These calculated values have been blurred a little, so none is exact.

Entry for B on Si's site next to N on O's site in Si2N2O (Cmc21): approximate r2SCAN (+/2+) defect level above the top of the valence band = about -0.41 eV.
The value we adopt for the approximate HSE06 (-/+) defect level above the top of the valence band of beryllium incorporated on the gallium sublattice paired with cadmium incorporated on the gallium sublattice in gallium mononitride (remark: the host may rearrange around Be_Ga–Cd_Ga(+1)) is about 0.3 eV.
For reference, the approximate HSE06 (2-/0) defect level above the top of the valence band for calcium incorporated on the hafnium sublattice paired with magnesium incorporated on the hafnium sublattice in monoclinic hafnium(IV) oxide (P21/c) (remark: the host may rearrange around Ca_Hf–Mg_Hf(0); the host may rearrange around Ca_Hf–Mg_Hf(-2)) is about 1.49 eV.
The (0/+) defect level above the top of the valence band obtained with approximate PBE0 for F on O's site in HfZrO4 (Pc, an ordered alloy) is about 6.0 eV.
Using approximate r2SCAN, we find that the (5-/4-) defect level above the top of the valence band for tantalum incorporated on the hafnium sublattice paired with yttrium incorporated on the zirconium sublattice in ordered Hf0.5Zr0.5O2 (Pc, chemically ordered alloy) (remark: some electrons of Ta_Hf–Y_Zr(-4) may be the host's own; some electrons of Ta_Hf–Y_Zr(-5) may be the host's own; Ta_Hf–Y_Zr(-5) may not be converged) is 4.7 eV.
We consider nitrogen incorporated on the oxygen sublattice paired with silicon incorporated on the scandium sublattice in cubic scandium sesquioxide, for which the approximate HSE06 (2-/0) defect level above the top of the valence band is about 5.16 eV.
The short answer is that the approximate PBE0 (+/2+) defect level above the top of the valence band for carbon incorporated on the oxygen sublattice paired with nitrogen incorporated on the oxygen sublattice in m-hafnium(IV) oxide (remark: a level of C_O–N_O may be missing) is 3.9 eV.
